Task: estimate the ML-r2SCAN+U result for Cl4 Cr2 O6 Ra1 Rh1 Sr2 (P21/c) (at 300 K).
Answer: κph ∥ c 1.32 W/m·K

Q: What does ML-r2SCAN give for Cu1 Fe2 Sr5 (I4/mcm)?
A: The product of bulk resistivity and mean free path (ρ0λ) along the optimal axis is 37.6 ×10⁻¹⁶ Ω m².

Task: estimate the ML-r2SCAN result for Gd3 Si2 (P42/mnm).
Answer: universal anisotropy 0.181

Q: What does ML-r2SCAN give for Sr2NiGa3Al4 (P-4m2)?
A: The bare Drude plasma energy is 4.26 eV.